Estimates from a network trained on simulations for known or invented materials (not first-principles results).

Formula; Symmetry; System; Functional; Remark; CBM depth below vacuum [eV]
C20H12Cd3N14Au6(110) slab; P-1, No. 2; from the bulk band edges; ML-r²SCAN+rVV10; -; 3.8
Si14H16CaN2O6S(001) slab; C2/c, No. 15; from the bulk band edges; ML-r²SCAN+rVV10; -; 2.3
Ag3PSe4(010) slab; Pmn21, No. 31; from the bulk band edges; ML-DFT (r2SCAN); -; 4.6
ZnGeAs2; I-42d; (110) surface, from the bulk band edges; ML-DFT (r2SCAN); -; 4.4
BaCa3O8; P-1; (102) surface, from the bulk band edges; ML-r²SCAN+U; -; 1.0
Sc2GeO5(011) slab; Pnnm, No. 58; from the bulk band edges; ML-DFT (r2SCAN); -; 2.6
BaBi2O4; C2/m; (131) surface, from the bulk band edges; ML-hybrid DFT (HSE06); -; 1.6
Zn2Si2As3P; C2; (10-1) surface, from the bulk band edges; ML-hybrid DFT (HSE06); -; 3.7
Li4ZnP2; R3m; (11-20) surface, from the bulk band edges; ML-r²SCAN+rVV10; -; 2.2
KH2PO2(001) slab; Pnma, No. 62; from the bulk band edges; ML-DFT (r2SCAN); -; 0.4
BaRu2O6(10-12) slab; P63/mcm, No. 193; from the bulk band edges; ML-hybrid DFT (HSE06); -; 4.4
Ba2HfReN5(131) slab; Cmcm, No. 63; from the bulk band edges; ML-DFT (r2SCAN); -; 2.2
BaAl2O4(100) slab; C2, No. 5; from the bulk band edges; ML-hybrid DFT (HSE06); -; 1.0
Al2GeTe5; Cmcm; (010) surface, from the bulk band edges; ML-DFT (r2SCAN); -; 4.6
Li2PdO3(110) slab; C2/m, No. 12; from the bulk band edges; ML-hybrid DFT (HSE06); -; 3.3
ZnBeTe2(110) slab; I-42d, No. 122; from the bulk band edges; ML-r²SCAN+rVV10; -; 3.1
Ba4MgTe5(30-2) slab; Cm, No. 8; from the bulk band edges; ML-hybrid DFT (HSE06); -; 2.5
Sc2Si2O7(001) slab; P-1, No. 2; from the bulk band edges; ML-hybrid DFT (HSE06); -; 2.2
NiIn2Se4; Imma; (110) surface, from the bulk band edges; ML-DFT (r2SCAN); -; 4.9
LiPrSe2; P21/c; (001) surface, from the bulk band edges; ML-hybrid DFT (HSE06); 4f levels left out; 3.4
Sr4Hf3S10(100) slab; I4/mmm, No. 139; from the bulk band edges; ML-r²SCAN+rVV10; -; 4.0
Bi3RhNb11WO36; P1; (1-21) surface, from the bulk band edges; ML-hybrid DFT (HSE06); -; 4.7
MnVPO6(010) slab; Pbcn, No. 60; from the bulk band edges; ML-r²SCAN+U; -; 5.0
MgMoO4(001) slab; P2/c, No. 13; from the bulk band edges; ML-hybrid DFT (HSE06); -; 5.1
BiRhO3(010) slab; Pnma, No. 62; from the bulk band edges; ML-hybrid DFT (HSE06); -; 3.2
BaGaInSe4; P4/nbm; (110) surface, from the bulk band edges; ML-r²SCAN+rVV10; -; 2.5
Ba3Ge2O5; P-3m1; (10-11) surface, from the bulk band edges; ML-r²SCAN+U; -; 1.3
Sc4Al2O9(10-11) slab; R-3c, No. 167; from the bulk band edges; ML-DFT (r2SCAN); -; 1.7
SrIn2O4(010) slab; P21/c, No. 14; from the bulk band edges; ML-DFT (r2SCAN); -; 4.2
Li2HfSc4Ga3N9; P21/c; (101) surface, from the bulk band edges; ML-DFT (r2SCAN); -; 2.2
InAl3As4(210) slab; P-43m, No. 215; from the bulk band edges; ML-r²SCAN+rVV10; -; 3.5
Sr3Li2Fe2O5S2(001) slab; I4/mmm, No. 139; from the bulk band edges; ML-DFT (r2SCAN); -; 3.9